Estimated by a model fitted to DFT

Fm-3m ThN(100) on Fd-3m NdMg2(110)
functional: estimated r²SCAN+rVV10
work of separation W_sep: 1.7 J m⁻²

Pnma PtSi(101)/P6222 TaGe2(10-11) stack
functional: estimated r²SCAN+rVV10
work of separation W_sep: 2.5 J m⁻²

Pm-3m TmMg(100) on Fd-3m LaRu2(110)
functional: estimated r²SCAN+rVV10
work of separation W_sep: 3.5 J m⁻²

P63/mmc V2GaC(0001)/P63/mmc CuS(0001) stack
functional: estimated r²SCAN+rVV10
work of separation W_sep: 4.9 J m⁻²

Im-3m Nb(100)/P-3m1 HfS2(0001) stack
functional: estimated r²SCAN+rVV10
remark: this method failed a lab check: work of separation
work of separation W_sep: 2.2 J m⁻²

R-3m PtTe(0001) on Fm-3m NaH(100)
functional: estimated r²SCAN+rVV10
remark: this method failed a lab check: work of separation
work of separation W_sep: 0.4 J m⁻²

Pnma SrCaGe(100)/I41/amd ScVO4(110) stack
functional: estimated r²SCAN+rVV10
work of separation W_sep: 0.9 J m⁻²

Pm-3m ErMg(111)/Pm-3m ScRh3(100) stack
functional: estimated r²SCAN+rVV10
work of separation W_sep: 4.2 J m⁻²